Neural-network predictions for known or invented materials:

Crystal & Space group & System & Theory & Surface energy [J/m2] \\
\hline
Li$_4$B$_3$C$_5$(100) & Cmm2 & - & ML-r²SCAN & 0.73 \\
AuIr$_5$Y$_6$(112) & Immm & - & ML-r²SCAN & 1.34 \\
CoSeF$_6$(20$\bar{1}$) & C2 & - & ML-r²SCAN+U & 0.27 \\
TiZr$_3$Hf$_2$Ge$_{23}$(110) & F$\bar{4}$3m & - & ML-r²SCAN & 1.02 \\
AlGa$_2$Ru(113) & P4$_2$/mnm & - & ML-r²SCAN & 1.55 \\
calcium metaphosphate (CaP$_2$O$_6$) & Pbcn & (110) surface plane & ML-r²SCAN & 0.61 \\
Ir$_3$Fe$_3$C$_2$(131) & Cmcm & - & ML-r²SCAN & 1.84 \\
Y$_6$P$_5$Se(11$\bar{2}$) & C2/m & - & ML-r²SCAN+D4 & 0.87 \\